Machine-learning estimates, not calculations

wurtzite GaN [P6_3mc, hexagonal], (Ge_Ga + Mn_i) complex / ML-hybrid DFT (HSE06) / binding energy (positive if they attract) (Ge_Ga(+1) + Mn_i(0) + e⁻ → Ge_Ga–Mn_i(0)): 0.14 eV
4H-SiC [P6_3mc, hexagonal], interstitial iron (Fe_i) diffusion, charge state +1 / ML-hybrid DFT (HSE06) / migration barrier: 2.4 eV
β-Ga2O3, (Ta_Ga + Vac_Ga) complex / estimated hybrid DFT (HSE06) / binding energy (positive if they attract) (Fermi level at the host's own trapped hole's level): -0.85 eV
monoclinic HfO2, (Ca_Hf + N_i) complex / estimated hybrid DFT (HSE06) (remark: shallow levels aren't counted) / transition level above valence band (-3/-5): 4.14 eV
wurtzite ZnO [P6_3mc, hexagonal], (O_Zn + Y_Zn) complex / ML-hybrid DFT (HSE06) / binding energy (positive if they attract) (O_Zn(+2) + Y_Zn(+1) → O_Zn–Y_Zn(+3)): -0.29 eV
θ-Al2O3 [C2/m, monoclinic], interstitial tungsten (W_i) diffusion, charge state +1 / surrogate hybrid DFT (HSE06) / migration barrier: 0.91 eV
wurtzite BeO, (Cl_O + Li_Be) complex / estimated hybrid DFT (HSE06) (remark: shallow levels aren't counted) / transition level above valence band (+2/+1): 0.23 eV
α-quartz SiO2, (N_O + Fe_i) complex / ML-hybrid DFT (HSE06) (remark: shallow levels aren't counted) / transition level above valence band (0/-1): 6.01 eV
monoclinic ordered Hf0.5Zr0.5O2 [Pc, monoclinic], (B_Hf + C_O) complex, ordered alloy / surrogate hybrid DFT (HSE06) (remark: shallow levels aren't counted) / transition level above valence band (+5/+3): 2.44 eV
zinc blende GaAs [F-43m, cubic], (C_Ga + Cl_As) complex / ML-predicted hybrid DFT (HSE06) (remark: shallow levels aren't counted) / transition level above valence band (+1/0): 1.07 eV
w-AlN, (Lu_Al + Re_Al) complex / ML-predicted hybrid DFT (HSE06) (remark: shallow levels aren't counted) / transition level below conduction band (+3/+2): 5.05 eV
rutile GeO2 [P4_2/mnm, tetragonal], (Sb_Ge + Sn_Ge) complex / estimated hybrid DFT (HSE06) / binding energy (positive if they attract) (Sb_Ge(+1) + Sn_Ge(0) → Sb_Ge–Sn_Ge(+1)): -0.05 eV
diamond cubic Si, (Cu_i + Li_i) complex / surrogate hybrid DFT (HSE06) / binding energy (positive if they attract) (Cu_i(0) + Li_i(+1) + e⁻ → Cu_i–Li_i(0)): 0.41 eV
monoclinic ZrO2, (Ba_Zr + Nb_Zr) complex / estimated hybrid DFT (HSE06) / binding energy (positive if they attract) (between neutral defects): 2.58 eV
β-Si3N4 [P6_3/m, hexagonal], interstitial antimony (Sb_i) diffusion, charge state +1 / surrogate DFT (r2SCAN) / migration barrier: 0.08 eV
bixbyite In2O3, (Na_In + Li_i) complex / ML-predicted hybrid DFT (HSE06) (remark: shallow levels aren't counted) / transition level above valence band (+1/0): 0.5 eV
zinc blende Si0.5Ge0.5, (Ag_Ge + Ag_Si) complex, ordered alloy / surrogate hybrid DFT (HSE06) / binding energy (positive if they attract) (between neutral defects): 1.13 eV
3C-GaP, (Cl_P + Zn_Ga) complex / ML-predicted hybrid DFT (HSE06) / binding energy (positive if they attract) (Cl_P(0) + Zn_Ga(-1) → Cl_P–Zn_Ga(-1)): 0.43 eV